Approximate values from a learned model (not first-principles results)

Formula	Symmetry	Method	Remark	Result
Ti14Cu3Ni6Au7	P3m1	ML-DFT-r2SCAN	-	bulk modulus B0 156 GPa
amorphous B40Si40Zr20 oxide	-	ML-r2SCAN+rVV10	a learned potential made the glass	ρ 2.72 g/cm³
SnAl2AgBa	I4mm	ML-DFT-r2SCAN	-	modulus of rigidity (G) 32.1 GPa
Ir2RuO7	Immm	ML-r2SCAN+rVV10	-	formation energy -0.92 eV per atom